Estimated by a model fitted to DFT

Task: estimate the surrogate r2SCAN+rVV10 result for P212121 BeO2H2(001) on Pm-3m CsHgF3(100).
Answer: work of separation 1.3 J/m²

Task: estimate the surrogate r2SCAN+rVV10 result for Cmcm LaRh(010) on I4/mcm Hf2Ge(211).
Answer: work of separation 2.5 J/m²

Q: What does surrogate r2SCAN+rVV10 give for a Co₂MnSi (110) [Fm3̄m]/Co₃O₄ (111) [Fd3̄m] stack (remark: this method failed a lab check: work of separation)?
A: The work of separation is 2.2 J/m².

Q: What does surrogate r2SCAN+rVV10 give for a RbO (011) [Immm]/InI (001) [Cmcm] stack?
A: The work of separation is 0.3 J/m².

Q: What does surrogate r2SCAN+rVV10 give for a PtSe₂ (0001) [P3̄m1]/RbBr (100) [Fm3̄m] stack (remark: this method failed a lab check: work of separation)?
A: The work of separation is 0.3 J/m².

Q: What does surrogate r2SCAN+rVV10 give for a CoSi₂ (111) [Fm3̄m]/Sm₂O₂S (011̄1) [P3̄m1] stack (remark: this method failed a lab check: work of separation)?
A: The work of separation is 1.2 J/m².

Q: What does surrogate r2SCAN+rVV10 give for P41212 Ti5Si4(100) on Cmcm Nb2B3(010)?
A: The work of separation is 4 J/m².

Q: What does surrogate r2SCAN+rVV10 give for a NiAl (110) [Pm3̄m]/Ge (100) [Fd3̄m] stack (remark: this method failed a lab check: work of separation)?
A: The work of separation is 2.3 J/m².

Q: What does surrogate r2SCAN+rVV10 give for a Be (0001) [P6₃/mmc]/V₃Sb (111) [Pm3̄n] stack?
A: The work of separation is 3.5 J/m².

Q: What does surrogate r2SCAN+rVV10 give for P21/c MoO2(10-1) on P63/mmc Ti3Al(10-10)?
A: The work of separation is 4.8 J/m².

Task: estimate the surrogate r2SCAN+rVV10 result for an AlSb (110) [F4̄3m]/MgCl₂ (0001) [P3̄m1] stack.
Answer: work of separation 0.1 J/m²

Task: estimate the surrogate r2SCAN+rVV10 result for a Ti₃O (101̄0) [P3̄1c]/Ta₂N (0001) [P3̄1m] stack.
Answer: work of separation 4.5 J/m²